These calculated values have been blurred a little, so none is exact

monoclinic HfO2 (P21/c), C on O's site next to F on O's site by approximate HSE06 → transition level above valence band (+2/-1) 2.48 eV
α-Al2O3 (R-3c), Ge on Al's site next to Ge on Al's site by approximate HSE06 → +2/0 charge-state transition energy above the VBM 5 eV